Ag₂Cu₃Fe₁₀Ta₂₅ [I4/mmm] by ML-r²SCAN → ε2 at 0.5 eV excluding the intraband (Drude) term 96